Estimated by a model fitted to DFT

At the ML-r²SCAN+rVV10 level, I4/mmm Mn2Au(110) on Im-3m Nb(110) shows a work of separation of 3.51 J/m². According to ML-r²SCAN+rVV10, a Pt2Ge3(100) (Pnma)/BaNbO3(100) (Pm-3m) stack has a work of separation of 1.61 J/m². According to ML-r²SCAN+rVV10, an YPt2(110) (Fd-3m)/CoGa(110) (Pm-3m) stack has a work of separation of 3.1 J/m². At the ML-r²SCAN+rVV10 level, a Pt2B(0001) (P63/mmc)/AlPO4(0001) (P3121) stack (remark: this method failed a lab check: work of separation) shows a work of separation of 1.21 J/m². At the ML-r²SCAN+rVV10 level, a Ba2Nb5O9(001) (P4/mmm)/ZnAl2Te4(100) (I-4) stack (remark: this method failed a lab check: work of separation) shows a work of separation of 0.72 J/m². According to ML-r²SCAN+rVV10, a Ca(111) (Fm-3m)/Nb3Si2(110) (P4/mbm) stack has a work of separation of 2.32 J/m². According to ML-r²SCAN+rVV10, a ScSb(100) (Fm-3m)/CuAl(11-2) (C2/m) stack has a work of separation of 1.45 J/m². According to ML-r²SCAN+rVV10, an YIr2(100) (Fd-3m)/TlBiS2(10-14) (R-3m) stack (remark: this method failed a lab check: work of separation) has a work of separation of 1.95 J/m².